Surrogate-model predictions

Si, Mg(Si)-Zn(Si) complex by ML-HSE06 (remark: shallow levels aren't counted) -> (+1/0) charge transition level above the VBM 0 eV